# ML estimates for real and hypothetical materials

With ML-r²SCAN shifted to the HSE06 gap + SOC, we obtain for Cs2MgI2F2 (I4/mmm, tetragonal) an onset of direct absorption at 1 per μm of 4.7 eV.